Estimated by a model fitted to DFT

Calculations on a vacancy of Ga next to interstitial Na in β-Ga2O3 in C2/m with ML-HSE06 hybrid DFT yield a complex binding energy (energy cost of separating the pair) for Fermi level at the host's own trapped hole's level of -0.21 eV.
With surrogate HSE06 hybrid DFT, we obtain for a defect pair of Y substituting for Ga and Br substituting for N (YGa–BrN) in GaN a complex binding energy (energy cost of separating the pair) for neutral pair from neutral constituents of 0.09 eV.
With ML-estimated HSE06 hybrid DFT, we obtain for a defect pair of Re substituting for Hf and Al substituting for Hf (ReHf–AlHf) in monoclinic HfO<sub>2</sub> a complex binding energy (energy cost of separating the pair) for Al<sub>Hf</sub><sup>1-</sup> + Re<sub>Hf</sub><sup>3+</sup> ⇌ (Al<sub>Hf</sub>-Re<sub>Hf</sub>)<sup>2+</sup> of 1.04 eV.
Calculations on interstitial Co next to interstitial O in diamond cubic Si in Fd-3m with ML-predicted HSE06 hybrid DFT yield a complex binding energy (energy cost of separating the pair) for neutral pair from neutral constituents of 0.39 eV.